Machine-learning estimates, not calculations

silicon, Si atom at an interstitial site next to a Si atom at an interstitial site by ML-estimated HSE06 (remark: shallow levels aren't counted) => location of ε(+1/0) above the valence band edge 0.37 eV
c-BAs, one F atom in an interstitial position immediately neighbouring Y substituting for B by estimated HSE06 => charge-neutral pair binding energy 0.85 eV
cubic GaAs, nearest-neighbour pair of a single Na atom replacing Ga and Si occupying one As site by ML-HSE06 (remark: shallow levels aren't counted) => ε(-1/-2) referenced to the valence band edge 0.7 eV
hexagonal La2O3 (P-3m1), nearest-neighbor pair of selenium replacing an oxygen atom and carbon in place of one oxygen atom by ML-HSE06 (remark: shallow levels aren't counted) => transition level above valence band (+6/+4) 2.57 eV
CaF2 (Fm-3m), C on F's site next to Na on Ca's site by surrogate HSE06 => fixed-charge binding energy (q = +4) 3.09 eV
BN, 0 state of Co_int, hexagonal by ML-predicted r2SCAN => kinetic barrier to long-range diffusion 0.23 eV
monoclinic HfO2, nearest-neighbor pair of a fluorine atom at an interstitial site and a silver atom occupying a hafnium site by surrogate HSE06 (remark: shallow levels aren't counted) => thermodynamic charge transition level (-2/-4) from the valence band 2.54 eV
ZnTe (F-43m), Br substituting Te and migrating via a Te vacancy in the +1 charge state, zinc-blende by estimated r2SCAN => migration enthalpy 1.95 eV
CuAu-type InGaAs2, Fe on the In sublattice as a nearest neighbour of substitutional Al on the Ga site, an ordered alloy by estimated HSE06 => binding energy (positive if they attract) (between neutral defects) 0.01 eV
wurtzite GaN (P63mc), Cl_N substitutional defect and the P_N substitutional defect side by side by ML-predicted HSE06 (remark: shallow levels aren't counted) => ε(+2/0) above the valence band maximum 2.99 eV
cubic Sc2O3 (Ia-3), Be on Sc's site next to Ta on Sc's site by ML-HSE06 (remark: shallow levels aren't counted) => thermodynamic -1/-2 level above the valence band 5.66 eV
tetragonal SnO, complex of one P atom in place of a host Sn atom and the C interstitial at nearest-neighbour separation by ML-estimated HSE06 => binding energy in the neutral charge state 1.96 eV
α-Al2O3 (R-3c), Ca atom occupying an Al site paired with Zn substituting for Al by ML-estimated HSE06 => binding energy (positive if they attract) (between neutral defects) 0.58 eV
InGaZnO4 (P2/m), Zn_Ga substitutional defect next to substitutional P on the O site, an ordered alloy by ML-predicted HSE06 => binding energy (positive if they attract) (P_O(0) + Zn_Ga(-1) → P_O–Zn_Ga(-1)) 0.28 eV
rutile GeO2, Ta_Ge substitution next to a Cr atom at an interstitial site by surrogate HSE06 => binding energy when E_F lies at mid-gap -0.56 eV
4H-SiC (P63mc), In_C-N_i pair by ML-predicted HSE06 => binding energy (positive if they attract) (In_C(-1) + N_i(0) → In_C–N_i(-1)) 0.23 eV